Properties predicted by machine learning (not first-principles results)

Q: What does ML-r2SCAN meta-GGA give for the (130) Sb2P3Cl10 surface (C2)?
A: The ionization energy is 6.84 eV.

Q: What does ML-r2SCAN meta-GGA give for the a-SiO2/a-HfO2 heterostructure with a ternary oxide interlayer of 75 cation% Sm and 25 cation% Lu (remark: a learned potential made the glass; this method failed a lab check; the HfO2 is largely crystalline)?
A: The threshold shift is -0.431 V.

Q: What does ML-r2SCAN+rVV10 give for monolayer SnSe2 on a NiAl(110) electrode?
A: The unrelaxed work of separation is 4.49 J/m².

Task: estimate the ML-r2SCAN with HSE06 band edges result for a ScCu/diamond(001) Schottky contact (remark: this method failed a lab check).
Answer: electron barrier 4.12 eV

Q: What does ML-r2SCAN meta-GGA give for Mg2Hf2Rh3 (R-3m)?
A: The bulk modulus is 118 GPa.

Q: What does ML-r2SCAN meta-GGA give for the (100) Zr4NiCu surface (I422)?
A: The adsorption energy of H by r2SCAN is -1.11 eV.

Q: What does ML-r2SCAN meta-GGA give for GaSi on amorphous Al2O3 (remark: a learned potential made the glass; this method failed a lab check)?
A: The effective work function is 4.04 eV.

Task: estimate the ML-r2SCAN meta-GGA result for LuWO4Cl (P-1).
Answer: static dielectric constant 8.3